Machine-learning estimates:

InBi₃C₆O₁₈ in Cmc2₁; ML-r²SCAN; static dielectric constant 17.7
Na3BeCrSi2O8 in P21212; ML-r²SCAN; r2SCAN electronic dielectric constant 2.84
Tl6PdS4 in P63mc, (10-10) surface, from the bulk band edges; ML-r2SCAN+rVV10; E_vac − E_VBM 4.29 eV
Ga in Cu at 650 K; ML-r²SCAN; intergranular segregation free energy -0.23 eV
single-layer phosphorene supported on NbS₂; ML-r2SCAN+rVV10; unrelaxed separation energy per unit area 0.36 J/m^2
Ti2Ga3 on Ge(001); ML-r2SCAN with HSE06 band edges (remark: this method failed a lab check); Ec − EF at the interface 0.47 eV
β-Ga₁.₅In₀.₅O₃–β-Ga₀.₇₅Al₁.₂₅O₃ heterointerface on a (010) β-Al₀.₅Ga₁.₅O₃ substrate; an ML model of a dielectric-dependent hybrid with spin–orbit coupling (remark: this method failed a lab check); valence-band offset (β-In₀.₅Ga₁.₅O₃ minus β-Al₁.₂₅Ga₀.₇₅O₃) 0.15 eV
trigonal La₂O₂Se(0001)/tetragonal CuAu(001) interface, fit 3; ML-r2SCAN+rVV10 (remark: this method failed a lab check); work per unit area to separate the interface into two free surfaces 1.48 J/m^2
interface between Ir(111) and YOF(0001); ML-r2SCAN+rVV10 with HSE06 band edges; Ec − EF at the interface 4.00 eV
Zr₃Mn₃Sn₄As₂Se₁₀ in R3m; ML-r2SCAN+rVV10; plasma energy ħω_p 1.46 eV
Ca2MgAg2 in C2/m; ML-r²SCAN; plasma energy ħω_p 4.37 eV
CuSSe in R3m; ML-r2SCAN+rVV10; E_form -0.09 eV atom⁻¹
ordered LiHf₀.₅Zr₄.₅WN₉ in R3̄m; ML-G0W0 with spin-orbit coupling; predicted bandgap 1.96 eV
amorphous Si59Sr33Ti8 oxide; an ML model of a learned potential; mass density ρm 3.16 g/cm3
Ba5OSe4 in I4; ML-r2SCAN+rVV10; CBM effective mass 0.51 m0
PdGaIn in Cmcm; ML-r2SCAN+rVV10; rigidity modulus 37.5 GPa
amorphous CaO/GaN interface; ML-r2SCAN with hybrid band edges (remark: a learned potential made the glass; this method failed a lab check); conduction band offset (CaO relative to GaN) 1.04 eV
amorphous SiO₂/HfO₂ stack with an oxide layer whose cations are 75% lutetium and 25% tellurium; ML-r²SCAN (remark: a learned potential made the glass; this method failed a lab check; the HfO2 is largely crystalline); Vth shift -0.321 V
P₁₆H₁₂CuN₈ in R3; ML-r2SCAN+rVV10; effective mass (holes) 7.4 m0
V3Sn on 4H-SiC(000-1); ML-r²SCAN; interfacial energy γ 1.53 J/m^2
a-Zr₀.₇₄Pb₀.₂₆Ox; ML-r2SCAN+rVV10 (remark: a learned potential made the glass); Young modulus 90 GPa
ordered Cd₀.₂Zn₀.₈Se₀.₈S₀.₂ in Imm2, Ga_Zn; ML-DD-RSH-CAM (remark: further charges may be stable); ε(0/+) − Ev 2.87 eV
interface between Pd(111) and MgTiO₃(101̄4); ML-r2SCAN+rVV10 (remark: this method failed a lab check); reversible work per unit area to separate the interface into two free surfaces 1.09 J/m^2
NaSrHg2Bi2 in P-3m1; ML-r²SCAN; rigidity modulus 12.8 GPa
TiInFe₂N₂ in P6₃/mmc; ML-r²SCAN; predicted bandgap 0.00 eV
Ag₂CdGeTeSe₃ in Cm, Sn_Ge; ML-r2SCAN+rVV10 with HSE06 band edges (remark: further charges may be stable); ε(0/+) − Ev 0.01 eV
tetragonal NdSF(001) contacted by tetragonal NbP(101); ML-r2SCAN+rVV10 with HSE06 band edges (remark: this method failed a lab check; 4f levels left out); Ec − EF at the interface -0.12 eV
Li₉Fe₁₄Ge₉Ru₄ in P6₃/m; ML-r²SCAN; bulk elastic modulus 99 GPa
amorphous SiO₂/HfO₂ stack with an oxide layer whose cations are 50% germanium and 50% gallium; ML-r²SCAN (remark: a learned potential made the glass; this method failed a lab check; the HfO2 is largely crystalline); Vth shift 0.061 V
MgZr₂Mn in P4/mmm, paired Zr-on-Mn and Mn-on-Zr antisites, charge: 0; ML-r²SCAN; total energy change on exchanging the positions of two nearby atoms 0.85 eV
Pb₃Se₂Cl₂ in C2/m; ML-r2SCAN+rVV10; CBM effective mass 0.33 m0
PbTc3O6 in Cmmm; ML-r²SCAN (remark: without LO-TO splitting); highest Γ-point phonon frequency 703 1/cm